Neural-network predictions for known or invented materials:

Q: What does ML-r2SCAN+rVV10 give for double-layer MgGa₂Se₄ (remark: this method failed a lab check)?
A: The W_sep is 0.25 J/m².